A fitted model's guesses for possibly hypothetical materials (not simulated directly)

- PdSb2 (palladium diantimonide) in P4/mmm: ML-r²SCAN elastic constant (C44) 16.3 GPa
- Rh3AuGa2 in P-3m1: ML-r²SCAN elastic constant (C44) 56.3 GPa
- Na2Y2Hf3O10 in I4/mmm: ML-r²SCAN elastic constant (C44) 34.3 GPa
- La5ScFeCu5 in P4/mmm: ML-r²SCAN elastic constant (C44) 15.4 GPa
- Ni2AgAu2Ga2 in C2/m: ML-r²SCAN elastic constant (C44) 44.1 GPa
- La2CrCu3P4 in P-4m2: ML-r²SCAN elastic constant (C44) 62.5 GPa
- KYGeSe4 in P2_1: ML-r²SCAN+rVV10 elastic constant (C44) 11.2 GPa
- MnAgI3 in P4/nmm: ML-r²SCAN+U+rVV10 elastic constant (C44) 6.2 GPa
- ZnAs2S2O4F12 in P-1: ML-r²SCAN+U+rVV10 elastic constant (C44) 9.9 GPa
- Hf6Ga16AgPd14 in Fm-3m: ML-r²SCAN elastic constant (C44) 62.6 GPa
- Ba2Mg3H10 in C2/m: ML-r²SCAN elastic constant (C44) 27.9 GPa
- Ca4ZnGa7C4 in R3m: ML-r²SCAN elastic constant (C44) 31.7 GPa
- MnInF3 in P-1: ML-r²SCAN+U+rVV10 elastic constant (C44) 13.2 GPa
- SiGeO in Pmn2_1: ML-r²SCAN elastic constant (C44) 33.0 GPa
- Np3GeSe2 in Immm: ML-r²SCAN elastic constant (C44) 35.7 GPa
- SrLa2Cu3 in P4/mmm: ML-r²SCAN elastic constant (C44) 19.0 GPa